TiPo3O8 [Ia-3, cubic] was studied in ML-HSE06, where its formation energy equals -1.46 eV/atom.

Y5In4GaAu24 [P1, triclinic] was studied in ML-r²SCAN (remark: without LO-TO splitting), where its ω_max(Γ) equals 183 cm-1.

Within ML-r2SCAN+rVV10 with HSE06 band edges, barium telluride (100) (Fm-3m) on cadmium sulfide (100) (F-43m) is found to have a valence band offset E_v(BaTe) − E_v(CdS) of 0.70 eV.

Within ML-r2SCAN+rVV10, the platinum silicide (111) (MnP type)–nickel(001) interface (remark: this method failed a lab check) is found to have a work of interfacial separation per unit area of 3.73 J m⁻².